About these data: all values are estimated by a machine-learned model of the named method and are neither calculated nor measured. Some random noise has been added.

For the binding energy of the complex (isolated defects minus complex) for neutral pair from neutral constituents for the Ti interstitial next to a substitutional Sr atom (Ti_i–Sr_Ge) in diamond-cubic Ge (Fd-3m), the surrogate HSE06 value is 2.3 eV.
Q: What is the surrogate HSE06 binding energy of the complex (neutral pair from neutral constituents, isolated defects minus complex) for interstitial Au next to interstitial Ni in zinc-blende SiGe (F-43m, an ordered alloy)? A: 1.3 eV.
Within surrogate HSE06, the binding energy of the complex (neutral pair from neutral constituents, positive = bound) for B on Ge's site next to Cu on Si's site in zinc-blende SiGe (F-43m, an ordered alloy) comes to 0.3 eV.
Q: What is the surrogate HSE06 E_b for neutral defects (positive = bound) for Bi at a substitutional site neighboring Si at a substitutional site in Ge? A: 0.0 eV.
The surrogate HSE06 value of the binding energy (positive if they attract) (between neutral defects) for a pair made of a tantalum atom occupying a germanium lattice site and a platinum atom occupying a germanium lattice site in zincblende Si₀.₅Ge₀.₅ (F4̄3m, long-range-ordered alloy) is 1.7 eV.
Surrogate HSE06 | Ge on Si's site next to interstitial Zr in diamond cubic Si (Fd-3m) | pairing energy for neutral pair from neutral constituents (positive = bound) | -0.3 eV
For the binding energy (positive if they attract) (between neutral defects) of Ge-site N complexed with Ge-site O in zinc-blende SiGe (an ordered alloy), surrogate HSE06 yields 0.43 eV.
System: the Mn-Al pair (MnSi–AlSi) in zinc blende SiGe (F-43m, #216, chemically ordered alloy); functional: surrogate HSE06; binding energy Eb (energy released on pairing) for neutral defects: about 0.5 eV.
Going by surrogate HSE06, the association energy for neutral pair from neutral constituents (positive = bound) for Ni<sub>Si</sub>-Li<sub>Ge</sub> in zinc blende GeSi (long-range-ordered alloy) should be 1.3 eV.
The surrogate HSE06 number for the binding energy (positive if they attract) (between neutral defects) of a La–Pd defect pair (LaGe–PdGe) in diamond-cubic germanium (Fd-3m, cubic) is about 2.0 eV.
Based on surrogate HSE06, the pair binding energy (positive = bound) for neutral pair from neutral constituents for a complex of a carbon-on-silicon substitution and a sodium-on-silicon substitution in zinc-blende Si0.5Ge0.5 (F-43m, ordered alloy phase) is estimated at 0.1 eV.
The surrogate HSE06 value of the interstitial-to-cluster binding energy for a single F interstitial attached to the dopant-decorated vacancy In3V in α-Ge (remark: all defects neutral) is 2.6 eV.
Surrogate HSE06 predicts the binding energy of the added interstitial for an interstitial Sc atom bound to a dopant-vacancy complex of composition Al4V in diamond cubic Si (Fd-3m) (remark: all defects neutral) to be 1.0 eV.
System: the dopant-decorated vacancy Se3V in Ge after capturing interstitial Au; functional: surrogate HSE06; interstitial binding energy (relative to the existing neutral cluster and a distant neutral interstitial, positive if bound): 2.66 eV.
We consider the complex formed when one Cr atom in an interstitial position joins a vacancy with three Sn on neighbouring lattice sites in Ge, for which the surrogate HSE06 interstitial detachment energy (cost of moving the added interstitial far from the cluster, all species neutral) is 2.2 eV.
